amorphous Hf53Y44Fe3 oxide | ML-r²SCAN+rVV10 (remark: a learned potential made the glass) | Young modulus: 131 GPa
a-CrSiNH (atomic ratio Cr:Si:N:H = 17:30:30:23, 2.713 g/cm3) | ML-r²SCAN+rVV10 (remark: a learned potential made the glass) | Young modulus: 191 GPa
amorphous P52Se48 | ML-r²SCAN+rVV10 (remark: a learned potential made the glass) | Young modulus: 16 GPa
a-Mg34.1Al14.6O41.5N9.7 | ML-r²SCAN+rVV10 (remark: a learned potential made the glass) | Young modulus: 134 GPa
amorphous Sb48Ge23As7Te22 | ML-r²SCAN+rVV10 (remark: a learned potential made the glass) | Young modulus: 33 GPa
amorphous Si79La21 oxynitride with 15% N | ML-r²SCAN+rVV10 (remark: a learned potential made the glass) | Young modulus: 85 GPa
a-BCN:H (50 at.% B, 5 at.% C, 41 at.% N and 4 at.% H, 2.890 g/cm3) | ML-r²SCAN+rVV10 (remark: a learned potential made the glass) | Young modulus: 454 GPa
a-TaTeSe (atomic ratio Ta:Te:Se = 8:8:84) | ML-r²SCAN+rVV10 (remark: a learned potential made the glass) | Young modulus: 15 GPa
amorphous As50Ta24S26 | ML-r²SCAN+rVV10 (remark: a learned potential made the glass) | Young modulus: 51 GPa
amorphous In16Sb16Te31Se37 | ML-r²SCAN+rVV10 (remark: a learned potential made the glass) | Young modulus: 23 GPa
a-Ge32.1Lu4.3Si2.7O30.4N30.4 | ML-r²SCAN+rVV10 (remark: a learned potential made the glass) | Young modulus: 109 GPa
a-Hf28.3Y3.8Ba2.8O65.1 | ML-r²SCAN+rVV10 (remark: a learned potential made the glass) | Young modulus: 129 GPa
a-Ti23.7Zr7.1La3O66.2 | ML-r²SCAN+rVV10 (remark: a learned potential made the glass) | Young modulus: 122 GPa
a-Sr2S3 | ML-r²SCAN+rVV10 (remark: a learned potential made the glass) | Young modulus: 37 GPa
a-In17.5Zn16.2Sn7.9O58.3 | ML-r²SCAN+rVV10 (remark: a learned potential made the glass) | Young modulus: 108 GPa
a-Si20.5Ga15.4O64.1 | ML-r²SCAN+rVV10 (remark: a learned potential made the glass) | Young modulus: 66 GPa